Surrogate-model predictions for materials that may not exist

compound  symmetry  case  method  remark  result
MgCd₂Se₂S  Cmc2₁  phosphorus dopant on a selenium site (P_Se), in the growth that favours it most  ML-r2SCAN+rVV10 with HSE06 band edges  further charges may be stable  formation energy with Fermi level in mid gap 1.17 eV
KBiTi₂O₆  R3  palladium dopant on a bismuth site (Pd_Bi), in the growth that favours it most  ML-r2SCAN with HSE06 band edges  further charges may be stable  formation energy with Fermi level in mid gap 1.23 eV
Al₂Ga₄BiSbTe₁₂  P-1  interstitial hydrogen atom (Hᵢ)  an ML model of the study of a defect (r2SCAN, against HSE06's band edges)  further charges may be stable  defect's formation energy in mid-gap, under the growth that favours it 1.34 eV
Na3PSe4  I-43m  As on Se's site  an ML model of the study of a defect (r2SCAN+rVV10, against HSE06's band edges, with one trapped carrier's self-interaction removed)  further charges may be stable  defect's formation energy in mid-gap, under the growth that favours it 1.38 eV
Ga₃Ag₃Te₃Se₂S  I2₁2₁2₁  barium dopant on a silver site (Ba_Ag), in the growth that favours it most  ML-r2SCAN+rVV10 with HSE06 band edges  further charges may be stable  formation energy with Fermi level in mid gap 1.65 eV
Cu₂CdGeSeS₃  Cm  interstitial hydrogen atom (Hᵢ)  an ML model of the study of a defect (r2SCAN, against HSE06's band edges)  further charges may be stable  defect's formation energy in mid-gap, under the growth that favours it 1.57 eV
ordered Mg₀.₅Zn₀.₅Se  P3m1  zinc-on-selenium antisite (Zn_Se), in the growth that favours it most  ML-r2SCAN+rVV10 with HSE06 band edges  further charges may be stable  formation energy with Fermi level in mid gap 2.48 eV
Sr₂Sn  Pnma  interstitial hydrogen atom (Hᵢ), in the growth that favours it most  ML-r2SCAN with HSE06 band edges  further charges may be stable  formation energy with Fermi level in mid gap 0.64 eV
ordered Zn₀.₅Cd₀.₅S  Pmn2₁  vacant zinc site (Va_Zn), in the growth that favours it most  ML-r2SCAN+rVV10 with HSE06 band edges  further charges may be stable  formation energy with Fermi level in mid gap 1.59 eV
Ca₃Zn₃Te₂O₁₂  Ia-3d  manganese dopant on a calcium site (Mn_Ca), in the growth that favours it most  ML-r2SCAN with HSE06 band edges  further charges may be stable  formation energy with Fermi level in mid gap 0.55 eV
ordered Mg₀.₁₂₅Zn₀.₈₇₅O  P3m1  aluminum dopant on a zinc site (Al_Zn), in the growth that favours it most  ML-r2SCAN with HSE06 band edges  further charges may be stable  formation energy with Fermi level in mid gap -1.03 eV
Ba2InSbO6  Fm-3m  V on Ba's site  an ML model of the study of a defect (r2SCAN, against HSE06's band edges, with one trapped carrier's self-interaction removed)  further charges may be stable  defect's formation energy in mid-gap, under the growth that favours it 1.82 eV
ordered GaAs₀.₅P₀.₅  R3m  carbon dopant on a phosphorus site (C_P), in the growth that favours it most  ML-r2SCAN with HSE06 band edges  further charges may be stable  formation energy with Fermi level in mid gap 1.16 eV
ordered Ga₀.₅Al₀.₅As  R3m  interstitial hydrogen atom (Hᵢ), in the growth that favours it most  ML-r2SCAN with HSE06 band edges  further charges may be stable  formation energy with Fermi level in mid gap 2.07 eV
HfPO3F  P21/c  interstitial F, in the growth that favours it most  ML-r2SCAN+rVV10 with HSE06 band edges  further charges may be stable  formation energy with Fermi level in mid gap 1.23 eV